Machine-learning estimates, not calculations

formula  method  remark  work of separation W_sep [J/m²]
Ti₂AlC(0001)/Cu(100) interface  ML-estimated r²SCAN+rVV10  -  4.38
Ni(100)/Sr₂Si(100) interface  ML-estimated r²SCAN+rVV10  this method failed a lab check: work of separation  1.3
Ta₂C(011̄2) (anti-CdI2 structure)/Al(111) interface  ML-estimated r²SCAN+rVV10  this method has passed no lab check, and failed one on pairs that react  3.44
Pm-3m ScRh3(111) on Pm-3m FeCo(110)  ML-estimated r²SCAN+rVV10  -  4.11
LuS(100)/Ti₅Se₄(110) interface  ML-estimated r²SCAN+rVV10  -  0.96
PaAs₂(001)/ZnSiAs₂(100) interface  ML-estimated r²SCAN+rVV10  this method failed a lab check: work of separation  0.67
Zn(0001)/TiGa₃(112) interface  ML-estimated r²SCAN+rVV10  -  1.67
TiRu(111)/GdAlO₃(100) interface  ML-estimated r²SCAN+rVV10  this method failed a lab check: work of separation  2.41
TiGa₃(101)/bcc W(110) interface  ML-estimated r²SCAN+rVV10  -  4.04
Ir₄Si₅(001)/TiAl(110) interface  ML-estimated r²SCAN+rVV10  -  3.5
P4/mbm YB4(100) on Pm-3m HoRh(111)  ML-estimated r²SCAN+rVV10  -  3.2
Pm-3n Nb3Sn(110) on Fd-3m MgSc2S4(110)  ML-estimated r²SCAN+rVV10  this method failed a lab check: work of separation  2.17
SrRuO₃(010)/AuI(001) interface  ML-estimated r²SCAN+rVV10  this method failed a lab check: work of separation  0.62
Fe₃Al(111)/CdAs₂O₆(101̄0) interface  ML-estimated r²SCAN+rVV10  this method failed a lab check: work of separation  3.59
ZnSiN₂(010)/GeAsSe(001) interface  ML-estimated r²SCAN+rVV10  -  0.6
Cu(110)/rhombohedral Ga₂O₃(101̄1) interface  ML-estimated r²SCAN+rVV10  this method failed a lab check: work of separation  1.57
NbIr(100)/LaRu₂(110) interface  ML-estimated r²SCAN+rVV10  -  4.4
RuS₂(100)/Sr₂Sn(001) interface  ML-estimated r²SCAN+rVV10  -  1.17
ZrMo₂(110)/V₂AlC(0001) interface  ML-estimated r²SCAN+rVV10  -  4.54
ScAl₃(110)/Nb₃Pt(110) interface  ML-estimated r²SCAN+rVV10  -  4.48
Fm-3m Ag(110) on Immm LiC(112)  ML-estimated r²SCAN+rVV10  this method failed a lab check: work of separation  0.89
Ta(100)/ZnO(112̄0) interface  ML-estimated r²SCAN+rVV10  this method failed a lab check: work of separation  3.07
BaWO₄(001) (scheelite structure)/Ca(001) interface  ML-estimated r²SCAN+rVV10  this method failed a lab check: a work of adhesion's change between two substrates  0.83
LaAlO₃(101̄4) (rhombohedral perovskite structure)/Hf(0001) interface  ML-estimated r²SCAN+rVV10  this method failed a lab check: a work of adhesion's change between two substrates  2.4